{"formula": "Ca2TiSe4", "sg": "#51", "case": "(013) face", "xc": "an ML model of the study of adsorption in HSE06 (starting from r2SCAN+rVV10's structures)", "adsorption energy of CO by HSE06 [eV]": -0.53}
{"formula": "Fm-3m NbN(100) on P-3m1 Ba3MgNb2O9(11-20)", "xc": "ML-r2SCAN+rVV10 with HSE06 band edges", "remark": "this method failed a lab check", "electron barrier [eV]": 0.21}
{"formula": "Bi2OS2", "sg": "P-1", "xc": "ML-r2SCAN and r2SCAN+rVV10", "electronic permittivity": 9.2}
{"formula": "LiMgGaP2", "sg": "Fdd2", "xc": "ML-r2SCAN and r2SCAN+rVV10", "static permittivity": 12.9}
{"formula": "stack of two HfTeS monolayers", "xc": "ML-r2SCAN+rVV10", "remark": "this method failed a lab check", "work of separation [J/m²]": 0.278}
{"formula": "LaScSe2S", "sg": "#62", "case": "La–Se antisite pair, charge: 0", "xc": "ML-DFT (r2SCAN)", "energy to exchange two nearby atoms [eV]": 7.05}
{"formula": "ScPt3Cu2", "sg": "#191", "case": "(21-32) face", "xc": "ML-DFT (r2SCAN)", "surface energy [J/m2]": 1.66}
{"formula": "1L-BiOCl contacted by WSi2(110)", "xc": "ML-r2SCAN+rVV10", "unrelaxed work of separation [J/m²]": 0.50}
{"formula": "Ag", "sg": "Fm-3m", "case": "dilute Ti solute", "xc": "ML-DFT (r2SCAN)", "heat of solution from its element [eV]": 0.60}
{"formula": "CaGa2", "sg": "#162", "xc": "ML-DFT (r2SCAN)", "estimated band gap [eV]": 0.00}
{"formula": "La0.5Bi0.5ScO3/BiScO3 interface, strained to PrScO3 (001)", "xc": "an ML model of a dielectric-dependent hybrid + spin-orbit coupling", "remark": "this method failed a lab check", "electron barrier from the first layer into the second [eV]": -0.27}
{"formula": "WTa2Fe", "sg": "#65", "xc": "ML-DFT (r2SCAN)", "plasma frequency [eV]": 4.71}